Neural-network predictions for real and hypothetical materials

With ML-DFT-r2SCAN, we obtain for LaZrSbO6 [P-31c] a hole mass of 4 m_e.